Surrogate-model predictions

formula	case	theory	binding energy for E_F pinned at the host's own trapped hole's level [eV]
monoclinic HfO2	nearest-neighbor pair of a N atom at an interstitial site and substitutional B on the Hf sublattice	ML-predicted HSE06	2.84